compound & symmetry & case & functional & remark & result \\
\hline
La8Zr3TiN8 & Fm-3m & - & ML-DFT-r2SCAN & - & Young's modulus (Y) 147 GPa \\
SbO(OH) & Pnma, orthorhombic & - & ML-r2SCAN+U & - & elastic stiffness constant C$_{12}$ 20 GPa \\
Ca$_2$Ta$_2$AuSCl$_{12}$F$_2$ & P2$_1$/c, monoclinic & - & ML-r2SCAN+rVV10 and HSE06 & - & centre of the most intense infrared absorption band 429 cm-1 \\
Ba$_4$ScAl$_5$Sn & P-6m2, hexagonal & - & ML-DFT-r2SCAN & - & speed of sound (longitudinal) 4.05 km s⁻¹ \\
Ca$_2$Fe$_3$SnGe$_4$ & P-4m2, tetragonal & - & ML-DFT-r2SCAN & - & reflectance at the dip minimum 45.1 % \\
BaMnOSe & P2$_1$/m, monoclinic & - & ML-DFT-r2SCAN & - & fractional change in magnetic moment per fractional change in volume 0.14 \\
Sc7CdBi7OsO24 & Amm2 & - & ML-DFT-r2SCAN & - & K 99 GPa \\
Y$_2$Zr$_3$Nb$_{15}$Sn$_{12}$Rh$_3$ & Amm2, orthorhombic & - & ML-DFT-r2SCAN & - & Im ε$_{inter}$ at ħω = 2 eV 22.3 \\
CsSn$_2$VBr$_8$ & P-1, triclinic & - & ML-r2SCAN+U+rVV10 & - & electron m* (∥ c) 7.6 m_0 \\
PdTa$_8$Al$_2$ & P-3m1, trigonal & - & ML-DFT-r2SCAN & - & product of resistivity and electron mean free path along the least favourable axis 19.8 ×10⁻¹⁶ Ω m² \\
In$_2$GaS$_4$ & I-42m, tetragonal & - & ML-r2SCAN+rVV10 & - & percentage of solar radiation absorbed by an opaque slab 73.0 % \\
BaAgScTe$_3$ & Pmna, orthorhombic & T = 300 K & ML-r2SCAN+rVV10 & - & 50% thermal conductivity accumulation frequency 28.7 cm-1 \\
Mg$_2$ZnP$_2$ & P3m1, trigonal & $\mathrm{Al_{Mg}}$ defect, at the chemical potential limit most favorable to the defect & ML-r2SCAN with HSE06 band edges & further charges may be stable & formation energy in the 0 charge state with the Fermi level at the valence band maximum 1.01 eV \\
Sr3Mg2Sc3Co16 & R3m & - & ML-DFT-r2SCAN & - & Im ε$_{inter}$ at ħω = 2 eV 18.9 \\
Ag$_4$IrO$_4$ & I-4, tetragonal & - & ML-DFT-r2SCAN & - & cohesive energy 3.69 eV/atom \\
Zn$_3$TiO$_5$ & P-3c1, trigonal & - & ML-r2SCAN+U & - & energy of zero-point lattice vibrations 60.3 meV/atom \\